Estimated by a model fitted to DFT

Task: estimate the estimated r2SCAN+rVV10 result for a tetragonal ZrH2(112)/orthorhombic Ru4Si3(001) stack.
Answer: work of separation 2.83 J/m2

Q: What does estimated r2SCAN+rVV10 give for Fm-3m CoSi2(111) on P3121 BaZnO2(10-10) (remark: this method failed a lab check: work of separation)?
A: The work of separation is 1.83 J/m2.

Task: estimate the estimated r2SCAN+rVV10 result for a chalcopyrite MgGeAs2(110)/tetragonal CdSnP2(110) stack.
Answer: work of separation 1.51 J/m2

Q: What does estimated r2SCAN+rVV10 give for a cubic TiCoSb(110)/orthorhombic Sr2PdO3(001) stack?
A: The work of separation is 1.25 J/m2.

Q: What does estimated r2SCAN+rVV10 give for P-3m1 SrMg2N2(0001) on F-43m BeSe(111)A?
A: The work of separation is 2.15 J/m2.

Task: estimate the estimated r2SCAN+rVV10 result for an α-Co2Si(100)/t-HfO2(001) stack (remark: this method failed a lab check: work of separation).
Answer: work of separation 2.02 J/m2

Task: estimate the estimated r2SCAN+rVV10 result for an orthorhombic InPO4(010)/tetragonal NaMgAs(101) stack.
Answer: work of separation 0.96 J/m2

Q: What does estimated r2SCAN+rVV10 give for Co(0001) bonded to B-terminated MgB2(10−14) (remark: this method has passed no lab check, and failed one on pairs that react)?
A: The work of separation is 2.96 J/m2.

Q: What does estimated r2SCAN+rVV10 give for P63mc GaN(11-20) on Pnma Ca2Sn(001)?
A: The work of separation is 1.45 J/m2.

Q: What does estimated r2SCAN+rVV10 give for P-3m1 HfTe2(0001) on I4/mmm Sr4As2O(001) (remark: this method failed a lab check: work of separation)?
A: The work of separation is 0.58 J/m2.

Task: estimate the estimated r2SCAN+rVV10 result for Pm-3m YbHg(110) on Fm-3m Pd(110).
Answer: work of separation 3.51 J/m2

Task: estimate the estimated r2SCAN+rVV10 result for a tetragonal Zr2Ni(110)/rhombohedral NiTiO3(0001) stack (remark: this method failed a lab check: work of separation).
Answer: work of separation 3.82 J/m2